Values estimated by a neural network for known or invented materials (not simulated directly).

ML-DFT-HSE06 gives Pb2AgCuH8 (P-1) a high-frequency dielectric constant of 6.05.
an ML model of a dielectric-dependent hybrid + SOC gives β-AlGaO3/β-Al0.5In0.25Ga1.25O3 on β-Al0.25Ga1.75O3(010) (remark: this method failed a lab check) a CBO (β-Al0.5In0.25Ga1.25O3 − β-AlGaO3) of -0.90 eV.
ML-r2SCAN+U and HSE06 gives ordered Cs1.5K1.5CrF6 (P21, No. 4) a high-frequency dielectric constant of 2.13.
ML-r2SCAN+rVV10 predicts that the (001) surface of Ga3Te2Se (C2/m) has an ionisation energy of 5.33 eV.
ML-DFT-r2SCAN predicts that the (001) surface of Na3CaHP2O8 (P2/m) (from the bulk band edges) has an ionisation energy of 5.73 eV.
ML-DFT-r2SCAN predicts that InAlSi (P-6m2, No. 187) has a heat of formation of 0.20 eV per atom.
ML-DFT-r2SCAN gives the (001) surface of ThMgC (P4/nmm, No. 129) a workfunction of 3.07 eV.
ML-DFT-r2SCAN gives the (20-1) surface of MgInAlSiO6 (P21, No. 4) (from the bulk band edges) an ionisation energy of 7.35 eV.
ML-r2SCAN+rVV10 predicts that ordered RbSr0.4Ca0.6I3 (Pm, No. 6) has an estimated energy band gap of 4.25 eV.
ML-r2SCAN+rVV10 predicts that the Cu(111)–ML MoSe2 interface has a W_ad (unrelaxed) of 0.91 J/m2.
ML-r2SCAN with HSE06 band edges gives Ti on La's site in La2O3 (P-3m1) (in the growth that favours it most) (remark: further charges may be stable) a defect formation energy with E_F halfway between the VBM and CBM of 0.66 eV.
ML-DFT-r2SCAN predicts that amorphous B0.625N0.375:H (36 at.% H, density 2.021 g/cm³) (remark: a learned potential made the glass) has a static dielectric constant ε_0 of 6.18.
ML-r2SCAN+rVV10 predicts that Nb2Ga3Ni6P3 (Imm2) has an estimated energy band gap of 0.00 eV.
ML-r2SCAN+rVV10 gives ZrV2W4Te12 (P-31m, No. 162) an estimated energy band gap of 0.14 eV.
ML-r2SCAN+U gives Cu2CoMn3(PO4)6 (P1, No. 1) an electron effective mass m* of 4.5 m_e.
ML-r2SCAN with HSE06 band edges predicts that a Ge substitutional on N in hexagonal beta-CuSCN (remark: further charges may be stable) has a charge-state transition level (+/0) referenced to the VBM of 0.44 eV.
ML-DFT-r2SCAN gives a RuZr/a-HfO2 stack, with 4.5 O/nm² at the interface (remark: a learned potential made the glass) a W_sep (unrelaxed) of 3.75 J/m2.
ML-r2SCAN+rVV10 predicts that amorphous arsenic-antimony-tellurium (14 at.% As, 20 at.% Sb and 66 at.% Te) (remark: a learned potential made the glass) has a modulus of elasticity of 20.5 GPa.
ML-r2SCAN+rVV10 predicts that amorphous Si29.1Ba8.2O55.2N7.5 (remark: a learned potential made the glass) has a modulus of elasticity of 67 GPa.
ML-DFT-r2SCAN gives HfW3O8 (P3m1, No. 156) (remark: without LO-TO splitting) a highest Γ-point phonon frequency of 834 cm⁻¹.
ML-DFT-r2SCAN predicts that Li10N3Br (P-6m2, No. 187) (remark: without LO-TO splitting) has a highest Γ-point phonon frequency of 715 cm⁻¹.
ML-r2SCAN+rVV10 gives Fddd SrN6(001) on Fd-3m Ge(111) (remark: this method failed a lab check) an interfacial work of separation of 0.70 J/m2.
ML-DFT-HSE06 gives HfC53 (F-43m) a heat of formation of 0.21 eV per atom.
ML-DFT-r2SCAN predicts that V3W(PO4)6 (P1, No. 1) has an electron effective mass m* of 10.3 m_e.